The (10-10) surface of BaNiSb (space group P63/mmc) was studied in ML-r2SCAN, where its specific surface energy equals 0.75 J/m². Within ML-r2SCAN+rVV10, a-Si₀.₈La₀.₂O₁.₉ (remark: a learned potential made the glass) is found to have a ΔEf of -3.14 eV per atom. amorphous Si₀.₈Al₀.₂O₁.₃₈N₀.₃₅/GaN was studied in ML-r2SCAN with hybrid band edges (remark: a learned potential made the glass; this method failed a lab check), where its ΔEc (Si₀.₈Al₀.₂O₁.₃₈N₀.₃₅ relative to GaN) equals 3.53 eV. Within ML-DD-RSH-CAM, Zr on Sc's site in ScTaO4 (space group Pnc2) (remark: further charges may be stable) is found to have an ε(0/+1) − Ev of 5.71 eV. TiNi₃Sb₄ (space group Pm3̄) was studied in ML-r2SCAN+rVV10, where its Drude plasma frequency equals 3.04 eV. Within ML-HSE06 + spin-orbit coupling, the AlAsSb (Sb fraction 0.75)/Al₀.₇₅Ga₀.₂₅As₀.₀₆₂₅Sb₀.₉₃₇₅ heterojunction, (001) orientation, at the in-plane lattice constant of GaSb (remark: this method failed a lab check) is found to have a ΔEv (AlAs₀.₂₅Sb₀.₇₅ relative to Al₀.₇₅Ga₀.₂₅As₀.₀₆₂₅Sb₀.₉₃₇₅) of -0.18 eV. Within an ML model of the study of a defect (r2SCAN, against HSE06's band edges), interstitial H in Ga4C3 (space group R-3m) (remark: further charges may be stable) is found to have a ΔHf of the defect at EF = E_VBM + Eg/2 in its most favorable growth limit of 1.13 eV. TiSi3 on amorphous HfSiO4 was studied in ML-r2SCAN (remark: a learned potential made the glass; this method failed a lab check), where its effective workfunction Φ_eff equals 4.26 eV. Within ML-PBEsol, Sr₃Ni₂Ge₃ (space group Cmcm) is found to have a shear modulus G of 27.6 GPa. MoTe₂ monolayer/In(001) was studied in ML-r2SCAN+rVV10, where its work of adhesion W_adh for rigid separation equals 0.41 J/m². Within ML-r2SCAN+rVV10 with HSE06 band edges, MoSSe monolayer (S side down)/MoSi₂(110) (remark: this method failed a lab check) is found to have a Schottky barrier height for electrons of 0.38 eV. amorphous S61La28Bi11 oxynitride with 59% N was studied in ML-r2SCAN with HSE06's shift (remark: a learned potential made the glass; this method failed a lab check), where its estimated optical gap E_opt from Tauc extrapolation equals 3.52 eV. SrPt₂Zn₉ (space group I4₁/amd) was studied in ML-r2SCAN, where its estimated energy gap equals 0.00 eV. Within ML-r2SCAN+rVV10, C₅H₄ClNO₂ (space group P2₁/c) is found to have an electron effective mass m* of 5.2 m0. Within ML-r2SCAN with HSE06 band edges, the point defect F_O in BaAl₂Sb₂O₇ (space group R32) (under the most favorable growth conditions for the defect) (remark: further charges may be stable) is found to have a formation energy ΔEf with the Fermi level at the center of the bandgap of 1.09 eV. Within ML-r2SCAN+rVV10, the (112) LiFeB₂Te₂O₃ surface (space group P1̄) (from the bulk band edges) is found to have an E_vac − E_VBM of 5.29 eV. Within ML-r2SCAN+rVV10 with HSE06 band edges, Rh(001) on C(001) (diamond structure) is found to have a Schottky barrier height for electrons of 4.46 eV. Within ML-r2SCAN, a dilute Ge dopant in Ru (space group P6₃/mmc) is found to have a ΔH_sol (elemental solute reference) of 0.22 eV. Within ML-HSE06, In₁₂FeCoB₄ (space group Pmc2₁) is found to have an estimated energy gap of 0.00 eV. Within ML-r2SCAN with HSE06 band edges, β-Ga₂O₃(100) contacted by CaAl₂ (remark: this method failed a lab check) is found to have a Schottky barrier height for electrons of 0.04 eV. Within ML-r2SCAN, the (101̄4) Ta₂In₁₇ surface (space group R3̄m) is found to have a specific surface energy of 0.60 J/m². amorphous In95La5 oxide was studied in ML-r2SCAN (remark: a learned potential made the glass), where its total dielectric constant (electronic + ionic) equals 16.5. Within ML-r2SCAN, Sr₂InReO₆ (space group P2₁/c) is found to have a formation energy per atom of -2.38 eV per atom. Within ML-r2SCAN, CsCeAuSe3 (space group Cmcm) is found to have a static k value of 16.4.